Surrogate-model predictions

tetragonal Mo2N(001)/monoclinic ZrTe3(001) stack by ML-predicted r²SCAN+rVV10 -> W_sep 1.55 J/m2
cubic LaMg(110)/cubic CoAl(100) stack by ML-predicted r²SCAN+rVV10 -> W_sep 3.94 J/m2
P21/m NbSe3(10-1) on Pm-3m YAg(110) by ML-predicted r²SCAN+rVV10 -> W_sep 2.15 J/m2
tetragonal MoO2(100)/orthorhombic ScSi(111) stack by ML-predicted r²SCAN+rVV10 -> W_sep 2.43 J/m2
P-3m1 BaMg2P2(10-11) on P63/mmc LaSeF(10-10) by ML-predicted r²SCAN+rVV10 -> W_sep 0.62 J/m2
P63/mmc Ru(0001) on F-43m TiNiSn(110) by ML-predicted r²SCAN+rVV10 (remark: this method failed a lab check: work of separation) -> W_sep 4.3 J/m2
cubic V3Si(110)/orthorhombic KNbO3(010) stack by ML-predicted r²SCAN+rVV10 (remark: this method failed a lab check: work of separation) -> W_sep 2.26 J/m2
orthorhombic Ca2GeO4(010)/hexagonal ZnO(11-20) stack by ML-predicted r²SCAN+rVV10 -> W_sep 1.21 J/m2
orthorhombic CuTe(001)/tetragonal Pt2Si(101) stack by ML-predicted r²SCAN+rVV10 -> W_sep 0.86 J/m2
cubic Ti3InN(111)/orthorhombic Cr3C(010) stack by ML-predicted r²SCAN+rVV10 -> W_sep 5 J/m2
trigonal HfSe2(0001)/trigonal MgI2(0001) stack by ML-predicted r²SCAN+rVV10 -> W_sep 0.21 J/m2
P6/mmm NdGa2(10-11) on P-3m1 Co2AlSi2(0001) by ML-predicted r²SCAN+rVV10 -> W_sep 2.47 J/m2
cubic LuNiSb(100)/cubic RuSe2(100) stack by ML-predicted r²SCAN+rVV10 -> W_sep 2.13 J/m2
cubic VRh3(110)/tetragonal LaSF(001) stack by ML-predicted r²SCAN+rVV10 (remark: this method failed a lab check: work of separation) -> W_sep 1.97 J/m2
cubic YZn(111)/monoclinic TaAs2(10-1) stack by ML-predicted r²SCAN+rVV10 -> W_sep 2.59 J/m2
orthorhombic InBr(010)/orthorhombic LiC(112) stack by ML-predicted r²SCAN+rVV10 -> W_sep 0.43 J/m2
cubic BaF2(110)/orthorhombic K2S3(010) stack by ML-predicted r²SCAN+rVV10 -> W_sep 0.46 J/m2
cubic Ni(100)/orthorhombic RuAs2(101) stack by ML-predicted r²SCAN+rVV10 (remark: this method failed a lab check: work of separation) -> W_sep 3.25 J/m2
tetragonal La2BiO2(103)/tetragonal FePt(001) stack by ML-predicted r²SCAN+rVV10 -> W_sep 2.1 J/m2
tetragonal MnGa(001)/hexagonal Cr2AlC(0001) stack by ML-predicted r²SCAN+rVV10 -> W_sep 4.9 J/m2
hexagonal YB2(10-11)/cubic Nb3Al2C(100) stack by ML-predicted r²SCAN+rVV10 -> W_sep 3.93 J/m2
rhombohedral CsGeI3(11-20)/orthorhombic LaYO3(001) stack by ML-predicted r²SCAN+rVV10 -> W_sep 0.44 J/m2
cubic ThSe(100)/cubic Ni3Si(111) stack by ML-predicted r²SCAN+rVV10 -> W_sep 2.7 J/m2
Rh(111)/B2O3(01−11) interface by ML-predicted r²SCAN+rVV10 (remark: this method failed a lab check: a work of adhesion's change between two substrates) -> W_sep 0.48 J/m2
orthorhombic PdSe2(001)/orthorhombic YCuS2(100) stack by ML-predicted r²SCAN+rVV10 -> W_sep 0.42 J/m2
F-43m TmNiSb(110) on R-3m RbLaO2(10-14) by ML-predicted r²SCAN+rVV10 -> W_sep 0.96 J/m2
orthorhombic HfSi2(010)/cubic SrO(100) stack by ML-predicted r²SCAN+rVV10 (remark: this method failed a lab check: work of separation) -> W_sep 2.44 J/m2
TiN(001)/BaWO4(001) interface by ML-predicted r²SCAN+rVV10 (remark: this method failed a lab check: a work of adhesion's change between two substrates) -> W_sep 0.78 J/m2
CuAu(101)/VSi2(11−21) interface by ML-predicted r²SCAN+rVV10 (remark: this method has passed no lab check, and failed one on pairs that react) -> W_sep 2.57 J/m2
orthorhombic Hf3AlN(021)/cubic Ca(110) stack by ML-predicted r²SCAN+rVV10 -> W_sep 1.87 J/m2
Ca(111)/InTaO4(010) interface by ML-predicted r²SCAN+rVV10 (remark: this method failed a lab check: a work of adhesion's change between two substrates) -> W_sep 2.64 J/m2
tetragonal SrWO4(101)/hexagonal CdS(10-10) stack by ML-predicted r²SCAN+rVV10 -> W_sep 0.63 J/m2